1. Nb<sub>2</sub>LaN<sub>4</sub> (Cmcm, No. 63): ML-r2SCAN phonon-limited resistivity at 300 K 125 μΩ cm
2. ScIn2AsS2 (P4/nmm): ML-r2SCAN phonon-limited resistivity at 300 K 43.2 μΩ cm
3. GaZnRhSr (R3m, No. 160): ML-r2SCAN phonon-limited resistivity at 300 K 21.6 μΩ cm
4. GaCuB<sub>4</sub> (Immm, No. 71): ML-r2SCAN phonon-limited resistivity at 300 K 10.1 μΩ cm
5. La4Rh (I41/amd): ML-r2SCAN phonon-limited resistivity at 300 K 181 μΩ cm
6. BiGa<sub>2</sub>O (P4/nmm, No. 129): ML-PBEsol phonon-limited resistivity at 300 K 28.1 μΩ cm
7. AlMnRh<sub>2</sub> (Imm2, No. 44): ML-PBEsol + spin-orbit coupling phonon-limited resistivity at 300 K 33.7 μΩ cm
8. ordered K<sub>0.5</sub>Li<sub>0.5</sub>AlSi (P4/nmm, No. 129): ML-r2SCAN phonon-limited resistivity at 300 K 81 μΩ cm